Machine-learning estimates, not calculations

Task: estimate the ML-predicted r2SCAN+rVV10 result for F-43m CdS(110) on Fm-3m Ba2MgWO6(111).
Answer: work of separation 0.85 J/m2

Q: What does ML-predicted r2SCAN+rVV10 give for the Zr(0001)/ScPd₃(111) interface?
A: The work of separation is 3.92 J/m2.

Task: estimate the ML-predicted r2SCAN+rVV10 result for the Ta₃S₂(010)/LaPt₂(110) interface.
Answer: work of separation 1.7 J/m2

Q: What does ML-predicted r2SCAN+rVV10 give for the KCl(110)/rhombohedral Ga₂O₃(0001) interface?
A: The work of separation is 0.87 J/m2.

Q: What does ML-predicted r2SCAN+rVV10 give for the WC(11-20)/YPt₃(100) interface?
A: The work of separation is 4.47 J/m2.

Q: What does ML-predicted r2SCAN+rVV10 give for F-43m ZnS(110) on C2/m BaBiO3(111)?
A: The work of separation is 0.78 J/m2.

Q: What does ML-predicted r2SCAN+rVV10 give for Mo(110) in contact with TaN-terminated ε-TaN-structured TaN(11−21) (remark: this method has passed no lab check, and failed one on pairs that react)?
A: The work of separation is 3.59 J/m2.

Q: What does ML-predicted r2SCAN+rVV10 give for the TiC(100)/As₂O₅(100) interface (remark: this method failed a lab check: work of separation)?
A: The work of separation is 1.95 J/m2.

Q: What does ML-predicted r2SCAN+rVV10 give for the As₂Se₃(010)/AlSb(110) interface?
A: The work of separation is 0.47 J/m2.

Q: What does ML-predicted r2SCAN+rVV10 give for the CoGa(111)/Sc₂C(0001) interface?
A: The work of separation is 3.58 J/m2.

Task: estimate the ML-predicted r2SCAN+rVV10 result for the Au(111)/ZnTe(100) interface (remark: this method failed a lab check: work of separation).
Answer: work of separation 0.98 J/m2

Q: What does ML-predicted r2SCAN+rVV10 give for the InI(001)/KLaO₂(0001) interface?
A: The work of separation is 0.28 J/m2.

Task: estimate the ML-predicted r2SCAN+rVV10 result for Sc(0001) on MgTiO3(0001) (ilmenite structure) (remark: this method failed a lab check: a work of adhesion's change between two substrates).
Answer: work of separation 2.63 J/m2

Task: estimate the ML-predicted r2SCAN+rVV10 result for P-62m Pd2Ge(10-10) on Im-3m Ta(110).
Answer: work of separation 4.27 J/m2

Q: What does ML-predicted r2SCAN+rVV10 give for the Dy(10-11)/TaB(010) interface?
A: The work of separation is 3.88 J/m2.

Q: What does ML-predicted r2SCAN+rVV10 give for the Bi₂O₂Se(101)/BaCu₂O₂(112) interface?
A: The work of separation is 0.81 J/m2.